ML-r²SCANh predicts that K₂Ce(PO₄)₂ (I4₁/amd, #141) has a predicted VBM–CBM gap of 2.81 eV.
an ML model of a dielectric-dependent hybrid + spin-orbit coupling gives β-Al0.25In0.5Ga1.25O3/β-Al1.25In0.5Ga0.25O3 on β-Al0.75Ga1.25O3(−201) (remark: this method failed a lab check) a conduction-band edge of β-Al₁.₂₅In₀.₅Ga₀.₂₅O₃ above that of β-Al₀.₂₅In₀.₅Ga₁.₂₅O₃ of 0.67 eV.
ML-r²SCAN+rVV10 gives Ge₅Se₄S (Cmcm, #63) (remark: without LO-TO splitting) a highest-frequency Γ mode without LO–TO splitting of 264 1/cm.
ML-r²SCAN+rVV10 predicts that Be12H8CoN8 (P-1) has a shear modulus G of 38.2 GPa.
ML-r²SCAN+rVV10 gives a bilayer of Nb₂ISe₆ (remark: this method failed a lab check) an energy per unit area required to separate the layers of 0.310 J/m^2.
ML-HSE06 + spin-orbit coupling predicts that the junction between Zn₀.₈₇₅Cd₀.₁₂₅Se and AlAs₀.₂₅Sb₀.₇₅, pseudomorphic on Zn₀.₂₅Cd₀.₇₅Se(001) (remark: this method failed a lab check) has a conduction-band edge of AlAs₀.₂₅Sb₀.₇₅ above that of Zn₀.₈₇₅Cd₀.₁₂₅Se of 0.68 eV.
ML-r²SCAN predicts that Ga₅N₃Si₂ (R-3m, #166) has a bulk modulus B of 123 GPa.
ML-r²SCAN predicts that Mg₅Zn₃₀Cu₄Ni₆Sn₆ (Pmmm, #47) has a plasma energy of 4.11 eV.
ML-GGA-PBEsol predicts that the (211) face of rhenium disilicide (ReSi₂) (I4/mmm, #139) has a work function φ of 4.82 eV.
ML-G0W0 with spin-orbit coupling gives Ag₂ZrI₂Cl₄ (P2/c, #13) a predicted VBM–CBM gap of 3.35 eV.
ML-r²SCAN+rVV10 predicts that the BaF₂(110)–NiAl(110) interface (remark: this method failed a lab check) has a reversible work per unit area to separate the interface into two free surfaces of 0.55 J/m^2.
ML-HSE06 + spin-orbit coupling predicts that the junction between In₀.₅₆₂₅Ga₀.₄₃₇₅As and In₀.₆₈₇₅Ga₀.₃₁₂₅As₀.₀₆₂₅P₀.₉₃₇₅, pseudomorphic on GaAs(110) (remark: this method failed a lab check) has a conduction-band edge of In₀.₆₈₇₅Ga₀.₃₁₂₅As₀.₀₆₂₅P₀.₉₃₇₅ above that of In₀.₅₆₂₅Ga₀.₄₃₇₅As of 0.34 eV.